Formula  Space group  Case  Functional  Result
Au₉Pt₈S₃ (0001) surface  R3̄m, no. 166  -  an ML model of the study of adsorption in HSE06 (starting from r²SCAN's structures)  OH adsorption energy (HSE06) 0.94 eV
FeZr₅Sb₂ (211) surface  I4/mcm, no. 140  -  ML-RPBE  DFT-RPBE adsorption energy E_ads of H -1.02 eV
Rh₂NiTi (001) surface  Cmcm, no. 63  -  an ML model of the study of adsorption in HSE06 (starting from r²SCAN's structures)  adsorption energy E_ads of F at the HSE06 level -1.24 eV
Pd7ZnP2  I4/mmm  (001) surface  an ML model of the study of adsorption in HSE06 (starting from r²SCAN's structures)  CO adsorption energy (HSE06) -1.20 eV
GaPtSc (112̄1) surface  P6̄2m, no. 189  -  ML-RPBE  NH adsorption energy (RPBE) -0.58 eV
TlTi3N2  P63/mmc  (10-10) surface  an ML model of the study of adsorption in HSE06 (starting from r²SCAN's structures)  HCOO adsorption energy (HSE06) -2.84 eV
LaBaTe₂ (101̄1) surface  R3̄m, no. 166  -  an ML model of the study of adsorption in HSE06+D4 (starting from r²SCAN+rVV10's structures)  ΔE_O* (HSE06+D4) -1.79 eV
Cd₆Ba₂Te₃Se₈ (100) surface  P1, no. 1  -  an ML model of the study of adsorption in HSE06 (starting from r²SCAN's structures)  adsorption energy E_ads of S at the HSE06 level 0.29 eV
AlB2-type terbium diboride (101̄1) surface  -  -  ML-RPBE  DFT-RPBE adsorption energy E_ads of C 1.81 eV
Cu₆SmO₈ (111) surface  Fm3̄m, no. 225  -  ML-r2SCAN  adsorption energy E_ads of H at the r2SCAN level -1.55 eV
Co2BeSnTe4  I-42m  (112) surface  ML-r2SCAN  adsorption energy E_ads of H at the r2SCAN level -0.25 eV
C6H8N2O3S  P21/c  (010) surface  an ML model of the study of adsorption in HSE06+D4 (starting from r²SCAN's structures)  ΔE_C* (HSE06+D4) 4.80 eV
PtPd₄Y (102̄) surface  C2/m, no. 12  -  ML-RPBE  DFT-RPBE adsorption energy E_ads of N 0.46 eV
Mn3Se2S  P-3m1  (0001) surface  an ML model of the study of adsorption in HSE06+D4 (starting from r²SCAN+rVV10's structures)  ΔE_H* (HSE06+D4) 0.81 eV
Co3O2  R-3m  (11-20) surface  ML-r2SCAN  adsorption energy E_ads of H at the r2SCAN level -0.61 eV
PtTi₂ (110) surface  I4/mmm, no. 139  -  ML-r2SCAN  E_ads of OH (r2SCAN) -2.22 eV